Calculated results with some random noise added

approximate HSE06 run on MgO, magnesium divacancy (remark: the host may rearrange around v_Mg–v_Mg(+1); a lower state of v_Mg–v_Mg(+1) may be missing; v_Mg–v_Mg(0) can rearrange into a lower defect; the host may rearrange around v_Mg–v_Mg(0)) finished: transition level above valence band (+1/0) = 0.85 eV
approximate HSE06 run on monoclinic HfO2 (space group P21/c), Nb at the Hf position paired with N at the O position finished: binding energy (positive if they attract) (N_O(-1) + Nb_Hf(-1) → N_O–Nb_Hf(-2)) = -0.13 eV
approximate HSE06 run on GaN, Zn at the Ga position paired with C at the Ga position finished: transition level below conduction band (+1/0) = 2.64 eV
approximate HSE06 run on beta-Si3N4 (space group P63/m), Al at the Si position paired with Al at the Si position finished: binding energy (positive if they attract) (Al_Si(-1) + Al_Si(0) → Al_Si–Al_Si(-1)) = 0.3 eV